Predictions of a model fitted to DFT for known or invented materials.

Mg2CdZnS4 (I-42m), Al on Mg's site by ML-HSE06 (remark: further charges may be stable) => charge-state transition level (0/+1) referenced to the VBM 3.46 eV